Estimates, from a fitted model

For comparison, NdGeSbO₆ has an ML-estimated elastic constant C11 of 290 GPa.